# Surrogate-model predictions for possibly hypothetical materials (not first-principles results)

cubic Ge(110) covered by orthorhombic RuAs2(010) / ML-r2SCAN+rVV10 with HSE06 band edges / valence-band edge of the film above that of the substrate: -1.11 eV
hexagonal CaAgP(10-10) covered by monoclinic Ga2O3(100) / ML-r2SCAN+rVV10 with HSE06 band edges / valence-band edge of the film above that of the substrate: -4.25 eV
cubic RbMnF3(100) covered by triclinic Ca2V2O7(001) / ML-r2SCAN+rVV10 with HSE06 band edges / valence-band edge of the film above that of the substrate: -1.03 eV
Fm-3m LiBr(110) on I-42d CdSiAs2(110) / ML-r2SCAN+rVV10 with HSE06 band edges / valence-band edge of the film above that of the substrate: -2.78 eV
orthorhombic HfGeTe4(010) covered by HfO2(010) (Pbca) / ML-r2SCAN+rVV10 with HSE06 band edges / valence-band edge of the film above that of the substrate: -3.58 eV
cubic Na3OCl(110) covered by cubic CsPbBr3(110) / ML-r2SCAN+rVV10 with HSE06 band edges / valence-band edge of the film above that of the substrate: 0.88 eV
tetragonal AgInSe2(110) covered by tetragonal ThOSe(001) / ML-r2SCAN+rVV10 with HSE06 band edges / valence-band edge of the film above that of the substrate: -0.50 eV
P-1 HfZrO4(101) [baddeleyite (-101)] on Pbcn AlTaO4(010) / ML-r2SCAN+rVV10 with HSE06 band edges / valence-band edge of the film above that of the substrate: 0.17 eV
cubic CsPbCl3(110) covered by cubic C(100) / ML-r2SCAN+rVV10 with HSE06 band edges / valence-band edge of the film above that of the substrate: -1.24 eV
monoclinic HfSe3(001) covered by cubic Ca2Ta2O7(110) / ML-r2SCAN+rVV10 with HSE06 band edges / valence-band edge of the film above that of the substrate: -0.19 eV
trigonal MgBr2(0001) covered by tetragonal HfO2(001) / ML-r2SCAN+rVV10 with HSE06 band edges / valence-band edge of the film above that of the substrate: -0.95 eV
hexagonal ZnS(0001)A [4H polytype] covered by hexagonal AlN(0001)A / ML-r2SCAN+rVV10 with HSE06 band edges / valence-band edge of the film above that of the substrate: -1.25 eV
F-43m YNiSb(100) on I4/mcm Ba3TiS5(001) / ML-r2SCAN+rVV10 with HSE06 band edges / valence-band edge of the film above that of the substrate: 1.57 eV
P4/nmm SnO(001) on P3221 SiO2(01-11), fit 3 / ML-r2SCAN+rVV10 with HSE06 band edges / valence-band edge of the film above that of the substrate: 4.52 eV
cubic Si(111) covered by cubic CdTe(111)B / ML-r2SCAN+rVV10 with HSE06 band edges / valence-band edge of the film above that of the substrate: -0.47 eV
orthorhombic Ag2O3(010) covered by hexagonal WSe2(0001) / ML-r2SCAN+rVV10 with HSE06 band edges / valence-band edge of the film above that of the substrate: 1.00 eV